These calculated values have been blurred a little, so none is exact.

[approximate HSE06 hybrid DFT] The E_bind (> 0 is attractive) for neutral pair from neutral constituents for the Al_Ti–v_O center in anatase TiO2 is about 3.19 eV.
For the S_C–O_i center in 4H-SiC (P6_3mc), we find the approximate HSE06 hybrid DFT E_bind (> 0 is attractive) for neutral pair from neutral constituents to be 2.74 eV.
The approximate HSE06 hybrid DFT result for the E_bind (> 0 is attractive) for neutral pair from neutral constituents of the As_Ge–N_O center in argutite (GeO2) is about 2.3 eV.
Using approximate HSE06 hybrid DFT, we find that the E_bind (> 0 is attractive) for neutral pair from neutral constituents for C on S's site next to a vacancy of S in 2H-MoS2 (P63/mmc) is about 1.57 eV.
The E_bind (> 0 is attractive) for neutral pair from neutral constituents for O on N's site next to a vacancy of N in BN (F-43m) (remark: O_N–v_N can rearrange into a lower defect; v_N can rearrange into a lower defect), according to approximate HSE06 hybrid DFT, is 3.41 eV.
